Machine-learning estimates, not calculations

compound & method & remark & work of separation [J/m²] \\
\hline
Nb5N6(0001)/NdZn(100) stack & ML-r2SCAN+rVV10 & - & 3.07 \\
WP2(021)/CsAgO(110) stack & ML-r2SCAN+rVV10 & this method failed a lab check: work of separation & 0.72 \\
TaAs(001)/Y2Ti2O7(110) stack & ML-r2SCAN+rVV10 & this method failed a lab check: work of separation & 1.7 \\
P42/mnm IrO2(100) on I4/mmm TiH2(112) & ML-r2SCAN+rVV10 & - & 4.77 \\
NbTe4(110)/W2C(101) stack & ML-r2SCAN+rVV10 & - & 2.43 \\
Cmce CoGe2(111) on Pnma Cr3C2(100) & ML-r2SCAN+rVV10 & - & 3.6 \\
PrMg2(110)/PtGe2(110) stack & ML-r2SCAN+rVV10 & - & 2.67 \\
ScNi2(111)/LaPd3(110) stack & ML-r2SCAN+rVV10 & - & 3.72 \\